Ag2ZnSiS4 (space group I-4, #82)
functional: ML-r²SCAN
ε∞ (r2SCAN): 5.84

amorphous Hf0.8Ga0.2O1.9 on monolayer MoSe2
functional: ML-r²SCAN with hybrid band edges
remark: a learned potential made the glass; this method failed a lab check
conduction-edge offset (Hf0.8Ga0.2O1.9 relative to MoSe2): 1.66 eV

Si-terminated X1 oxyorthosilicate-type La2SiO5(010) covered by Ag(001)
functional: ML-r²SCAN+rVV10
remark: this method failed a lab check
interfacial work of separation: 0.67 J/m2

R-3m Ba3Nb2O8(01-12) on I4/mmm Ba2ZnN2(001)
functional: ML-r²SCAN+rVV10
remark: this method failed a lab check
interfacial work of separation: 0.69 J/m2

amorphous SiScON (33.6 at.% Si, 2.1 at.% Sc, 52.1 at.% O and 12.2 at.% N)
functional: ML-r²SCAN+rVV10
remark: a learned potential made the glass
formation energy: -2.57 eV per atom

P63/mmc Pt2B(0001) on P-4m2 Ga2AsP(100) [zincblende (110)]
functional: ML-r²SCAN+rVV10 with HSE06 band edges
remark: this method failed a lab check
electron injection barrier: 1.05 eV

Ba2Ag4InSn3 (space group P-4m2, #115), (Sn_Ba + Ba_Sn) defect complex, charge: 0
functional: ML-r²SCAN
total energy change on exchanging the positions of two nearby atoms: 1.90 eV

CaRuAgO4(OH) (space group P212121, #19)
functional: ML-r²SCAN+U
estimated Eg: 0.75 eV

Ca3Al2As4 (space group C2/c, #15), Dy substitutional on Ca, defect formation energy minimized over growth conditions
functional: ML-r²SCAN with HSE06 band edges
remark: further charges may be stable
ΔHf (EF = E_VBM + Eg/2): 0.72 eV

amorphous Sn29Mg18Se53
functional: ML-r²SCAN with HSE06's shift
remark: a learned potential made the glass; this method failed a lab check
estimated Tauc gap: 1.42 eV

amorphous Al0.5Ti0.5N1.17 on GaN
functional: ML-r²SCAN with hybrid band edges
remark: a learned potential made the glass; this method failed a lab check
conduction-edge offset (Al0.5Ti0.5N1.17 relative to GaN): 0.20 eV

Ta2Se/ML GaS
functional: ML-r²SCAN+rVV10 with HSE06 band edges
remark: this method failed a lab check
electron injection barrier: 0.37 eV